Calculated results with some random noise added

With approximate HSE06, we obtain for a vacancy of Hf next to interstitial H in zircon-type HfSiO4 (remark: v_Hf–H_i(-5) may not be converged) a E(-3/-5) − E_VBM of 6.5 eV.